1. intermetallic Sr₂PtSn₆ (Amm2, no. 38): ML-r2SCAN meta-GGA Drude plasma energy ħΩ_p 4.4 eV
2. Mg₂AlFeNi₅Sb₄Ir (Amm2, no. 38): ML-r2SCAN meta-GGA Drude plasma energy ħΩ_p 2.4 eV
3. intermetallic YSc (Pnma, no. 62): ML-r2SCAN meta-GGA Drude plasma energy ħΩ_p 2.0 eV
4. intermetallic WNi₃Cu₂ (C2/m, no. 12): ML-r2SCAN meta-GGA Drude plasma energy ħΩ_p 3.6 eV
5. Zr2Fe5SiB2 (Pm): ML-r2SCAN meta-GGA Drude plasma energy ħΩ_p 1.8 eV
6. Pd₈Cu₁₇Ga₇Zr₄La₇ (Pm, no. 6): ML-r2SCAN meta-GGA Drude plasma energy ħΩ_p 2.4 eV
7. gadolinium manganese germanide GdMn₂Ge₂ (I4/mmm, no. 139): ML-r2SCAN meta-GGA Drude plasma energy ħΩ_p 2.2 eV
8. intermetallic MoPdPt (Pmmm, no. 47): ML-r2SCAN meta-GGA Drude plasma energy ħΩ_p 6.2 eV
9. strontium rhodium nitride Sr₃RhN₃ (P6₃/m, no. 176): ML-r2SCAN meta-GGA Drude plasma energy ħΩ_p 1.5 eV
10. Pd₂TlMgAcCa (P3̄1m, no. 162): ML-r2SCAN meta-GGA Drude plasma energy ħΩ_p 3.8 eV
11. magnesium antimonide Mg₃Sb (P6₃/mmc, no. 194): ML-r2SCAN meta-GGA Drude plasma energy ħΩ_p 5.3 eV
12. Sr4AlSn8 (Pmm2): ML-r2SCAN meta-GGA Drude plasma energy ħΩ_p 3.8 eV
13. intermetallic Pt₂AgCd (R3̄m, no. 166): ML-r2SCAN meta-GGA Drude plasma energy ħΩ_p 6.9 eV
14. TaVRhC2 (P-3m1): ML-r2SCAN meta-GGA Drude plasma energy ħΩ_p 4.2 eV
15. intermetallic Y₂NiRu (Amm2, no. 38): ML-r2SCAN meta-GGA Drude plasma energy ħΩ_p 2.6 eV
16. intermetallic DyZr₂In₂Pd₄ (Fdd2, no. 43): ML-r2SCAN meta-GGA Drude plasma energy ħΩ_p 2.4 eV
17. Ba₃Mg₉In₃Si₃Ru (Cm, no. 8): ML-r2SCAN meta-GGA Drude plasma energy ħΩ_p 2.5 eV
18. gold indium antimonide Au₄InSb (Cm, no. 8): ML-r2SCAN meta-GGA Drude plasma energy ħΩ_p 5.7 eV
19. intermetallic Mg₃Pd₁₂Au (I222, no. 23): ML-r2SCAN meta-GGA Drude plasma energy ħΩ_p 4.1 eV
20. intermetallic CoAlCu (P4/nmm, no. 129): ML-r2SCAN meta-GGA Drude plasma energy ħΩ_p 5.0 eV
21. intermetallic TiNb₂Mo₅ (I4/mmm, no. 139): ML-r2SCAN meta-GGA Drude plasma energy ħΩ_p 7.3 eV
22. intermetallic Ca₂Cu₂Mg (C2/c, no. 15): ML-r2SCAN meta-GGA Drude plasma energy ħΩ_p 4.1 eV
23. copper strontium zinc sulfide CuSrZn₂S₄ (C2/m, no. 12): ML-r2SCAN meta-GGA Drude plasma energy ħΩ_p 1.8 eV
24. intermetallic Nb₃FeRu₂ (P4/mmm, no. 123): ML-r2SCAN meta-GGA Drude plasma energy ħΩ_p 4.1 eV
25. intermetallic Li₄Zn₃Al (P321, no. 150): ML-r2SCAN meta-GGA Drude plasma energy ħΩ_p 6.2 eV
26. intermetallic LaPd₂Tl₂ (P2₁/m, no. 11): ML-r²SCAN+rVV10 Drude plasma energy ħΩ_p 3.6 eV
27. intermetallic Ba₂CuGa (R3m, no. 160): ML-r2SCAN meta-GGA Drude plasma energy ħΩ_p 2.3 eV
28. Cr5ISi2 (Pmmm): ML-r2SCAN meta-GGA Drude plasma energy ħΩ_p 2.2 eV
29. intermetallic MgTaRhIr (F4̄3m, no. 216): ML-r2SCAN meta-GGA Drude plasma energy ħΩ_p 4.5 eV
30. Y3Rh2La3 (Cmcm): ML-r2SCAN meta-GGA Drude plasma energy ħΩ_p 2.1 eV
31. LaRu2Si2N (I4/mmm): ML-r2SCAN meta-GGA Drude plasma energy ħΩ_p 3.3 eV
32. intermetallic Ti₂RuGa (P4mm, no. 99): ML-r2SCAN meta-GGA Drude plasma energy ħΩ_p 2.9 eV